Machine-learning estimates, not calculations

zinc-blende GaAs (F-43m), Ti at a site normally held by Ga immediately neighbouring Sn on the Ga sublattice by ML-estimated HSE06 (remark: shallow levels aren't counted) -> charge transition level (+2/+1) below the conduction band minimum 0.94 eV
polar orthorhombic HfO2, Lu_Hf-P_O pair by ML-HSE06 (remark: shallow levels aren't counted) -> +2/0 transition level relative to the CBM (downward) 3.48 eV
zinc-blende ZnS, Ta on Zn's site next to a vacancy of S by ML-predicted HSE06 (remark: shallow levels aren't counted) -> charge transition level (+3/+1) below the conduction band minimum 2.39 eV
HfZrO4 (Pc), complex of lanthanum at a zirconium site and a beryllium interstitial, an ordered alloy by estimated HSE06 (remark: shallow levels aren't counted) -> +2/+1 thermodynamic level below the CBM 5.09 eV